Output of a DFT surrogate for materials that may not exist (not simulated directly):

Q: What does ML-r2SCAN give for a Ca3Pt4Rh13(110) slab [Pm-3n]?
A: The surface energy σ is 1.9 J/m².

Task: estimate the ML-r2SCAN result for Rh3GeB [Pm-3m].
Answer: heat of formation -0.3 eV atom⁻¹

Q: What does ML-r2SCAN give for a dilute solid solution of copper in bcc Cr?
A: The heat of solution with respect to the pure elemental solute is 0.9 eV.

Q: What does ML-HSE06 with spin–orbit coupling give for the In0.6875Ga0.3125As–In0.625Ga0.375As heterointerface, strained to InP (001) (remark: this method failed a lab check)?
A: The conduction band offset ΔEc (positive if lower in In0.6875Ga0.3125As) is 0.0 eV.

Task: estimate the ML-r2SCAN result for amorphous Fe26Mg49P17Sc8 (remark: a learned potential made the glass).
Answer: mass density (ρ) 3.3 g/cm^3

Task: estimate the ML-r2SCAN result for Sc3Pd [Pbam].
Answer: unscreened plasma frequency 1.8 eV

Q: What does ML-r2SCAN give for BaCa2Au9 [R-3m]?
A: The estimated bandgap energy is 0.0 eV.

Task: estimate the ML-r2SCAN result for ordered CaSe0.2S0.8 [I-4].
Answer: ε_elec from r2SCAN 3.7